Rough figures, taken from calculations and perturbed at random.

According to approximate r2SCAN+rVV10, the interfacial work of separation for Pm-3m ScAl3(110) on P4/nmm LaCuOS(102) (remark: this method failed a lab check: work of separation) equals 1.64 J/m².
Approximate r2SCAN+rVV10 | Pm-3m LaZn(100) on I-4 ZnGa2Te4(100) (remark: this method failed a lab check: work of separation) | interfacial work of separation | 1.48 J/m²
If you need the interfacial work of separation for cubic MgSe2(100)/tetragonal BiOBr(001), approximate r2SCAN+rVV10 gives about 0.45 J/m².
The value we adopt for the approximate r2SCAN+rVV10 interfacial work of separation of a Cd(0001) coating on TaSi2(11−21) (C40 type) is 2.30 J/m².
Entry for tetragonal W2B(101)/hexagonal Zr2InN(0001): approximate r2SCAN+rVV10 interfacial work of separation = about 5.10 J/m².
Based on approximate r2SCAN+rVV10, the interfacial work of separation for rhombohedral TlErS2(0001)/tetragonal MgSiAs2(110) is estimated at 0.42 J/m².
Next is cubic Ir(110)/hexagonal Pt2Si3(0001), where approximate r2SCAN+rVV10 puts the interfacial work of separation at 5.12 J/m².
The approximate r2SCAN+rVV10 value of the interfacial work of separation for C2/m Ni3Sn4(20-1) on I-42d CaGeN2(110) (remark: this method failed a lab check: work of separation) is about 1.63 J/m².
Turning to hexagonal ZrTe(10-10)/orthorhombic V2MoO8(010) (remark: this method failed a lab check: work of separation), the approximate r2SCAN+rVV10 interfacial work of separation amounts to 0.36 J/m².
When rhombohedral InSe(0001)/trigonal BaMg2Bi2(0001) is treated with approximate r2SCAN+rVV10, the interfacial work of separation is about 0.27 J/m².
